Calculated results with some random noise added

C on N's site next to O on N's site in Si2N2O (Cmc21) was studied in approximate DFT-HSE06 (remark: C_N–O_N(0) has rearranged away from the named sites), where its transition level above valence band (0/-2) equals 5.03 eV.
Within approximate DFT-HSE06, the complex formed by Al replacing Zn and F replacing O (Al$_\text{Zn}$–F$_\text{O}$) in B4 zinc(II) oxide is found to have a binding energy (positive if they attract) (between neutral defects) of -0.89 eV.
Within approximate DFT-HSE06, Zn on In's site next to a vacancy of In in bixbyite In2O3 (Ia-3) (remark: the host may rearrange around Zn_In–v_In(0); the host may rearrange around v_In(+1)) is found to have a binding energy (positive if they attract) (Zn_In(-1) + v_In(+1) → Zn_In–v_In(0)) of 1.38 eV.
Within approximate DFT-r2SCAN, P$_\text{i}$ diffusion in rutile germanium oxide (q=+5) (remark: r2SCAN's barrier changed by +0.40 eV from the smaller supercell to the larger, so it may not be converged in the cell's size) is found to have a migration barrier (along [0 0 1]) of 1.86 eV.